Learned estimates of DFT results for possibly hypothetical materials (not first-principles results)

AGGS (AgGaGeS₄) (I-4), point defect C(S) by ML-DD-RSH-CAM (remark: further charges may be stable) -> (0/−1) defect level below the bottom of the conduction band 1.9 eV
AlSb (P63mc), Ni on Al's site by ML-r2SCAN+rVV10 with HSE06 band edges (remark: further charges may be stable) -> (0/−1) defect level below the bottom of the conduction band 1.5 eV
Y3BeAlTe7 (P63), Zr on Y's site by ML-HSE06 (remark: further charges may be stable) -> (0/−1) defect level below the bottom of the conduction band 0.1 eV
As₄Cu₆Hg₃S₁₂ (R3), point defect Li(Hg) by ML-HSE06 (remark: further charges may be stable) -> (0/−1) defect level below the bottom of the conduction band 1.2 eV
P₄SiSnZn₂ (I-4), point defect Sb(Sn) by ML-r2SCAN with HSE06 band edges (remark: further charges may be stable) -> (0/−1) defect level below the bottom of the conduction band 0.1 eV
scandium niobate (ScNbO₄) (C2/c), point defect V(O) by ML-r2SCAN with HSE06 band edges (remark: further charges may be stable) -> (0/−1) defect level below the bottom of the conduction band 0.7 eV
Br₃Ca₂I₃O₁₂Tl₂ (P2₁/c), point defect N(O) by ML-HSE06 (remark: further charges may be stable) -> (0/−1) defect level below the bottom of the conduction band 2.5 eV
CuGaHg₂S₄ (I-4), point defect Li(Hg) by ML-HSE06 (remark: further charges may be stable) -> (0/−1) defect level below the bottom of the conduction band 0.9 eV